Neural-network predictions for real and hypothetical materials (not calculations).

crystal, space group, system, theory, remark, result
tetragonal YFe₄Ge₂, #136, "Fe–Ge antisite pair, charge: 0", ML-r²SCAN, -, energy cost of swapping two nearby atoms 1.50 eV
Sb3Ti on amorphous HfO2, -, -, ML-r²SCAN, a learned potential made the glass; this method failed a lab check, effective work function 4.30 eV
orthorhombic CaSi, #63, -, ML-r²SCAN, -, average linear thermal expansion coefficient at 300 K 13.2 ×10⁻⁶ K⁻¹
LiAgIn2Se4, I-4, F on Se's site, ML-HSE06, further charges may be stable, transition level ε(+/0) measured from the VBM 1.23 eV
MnCrSi4, R3m, (11-20) surface, ML-RPBE, -, RPBE adsorption energy of N -0.53 eV
In₀.₄₃₇₅Al₀.₅₆₂₅As₀.₅Sb₀.₅/In₀.₁₂₅Al₀.₈₇₅As₀.₁₂₅Sb₀.₈₇₅ interface grown on GaSb(001), -, -, ML-HSE06 + SOC, this method failed a lab check, valence band offset of In₀.₄₃₇₅Al₀.₅₆₂₅As₀.₅Sb₀.₅ with respect to In₀.₁₂₅Al₀.₈₇₅As₀.₁₂₅Sb₀.₈₇₅ -0.11 eV
tetragonal Be₂BAsN₄, #82, -, "ML-r2SCAN, quasi-harmonic to first order", -, r²SCAN orientation-averaged coefficient of linear thermal expansion at 300 K 3.4 ×10⁻⁶ K⁻¹
monoclinic CdNiSi₂O₆, #15, -, ML-r2SCAN+U, -, ΔH_f -2.41 eV/atom
CaMg5Au2, Immm, (121) surface, ML-r²SCAN, -, work function Φ 3.57 eV
tetragonal LaCoPdSi₂(1 1 2) surface, #119, -, ML-RPBE, -, RPBE adsorption energy of H -0.41 eV
Ge₃₀Te₆₃Se₇ glass, -, -, ML-r2SCAN with HSE06's shift, a learned potential made the glass; this method failed a lab check, estimated E_Tauc 0.58 eV
monoclinic TcAs₄(0 0 1) surface, #15, -, ML-r²SCAN, -, E_surf 0.81 J m⁻²
Co₃Ag on top of a-HfO₂, -, -, ML-r²SCAN, a learned potential made the glass; this method failed a lab check, effective work function 4.06 eV
monoclinic Bi₄B₃(1 3 1) surface, #15, -, ML-r²SCAN, -, work function Φ 4.05 eV
monoclinic BaAg₂In₃(4 0 1) surface, #12, -, ML-r²SCAN, -, E_surf 0.62 J m⁻²
amorphous Y82B7Al6Ti5 oxide, -, -, ML-r2SCAN+rVV10, a learned potential made the glass, Young's modulus of elasticity 112 GPa